ML estimates for real and hypothetical materials (not first-principles results).

We ran ML-r²SCAN+rVV10 on a CuAl5Te8(110) slab [No. 5] and found that its IP is 5.35 eV.
When a Rb4CaF6(01-1) slab [No. 2] is calculated with ML-r²SCAN+rVV10, the IP is 6.18 eV.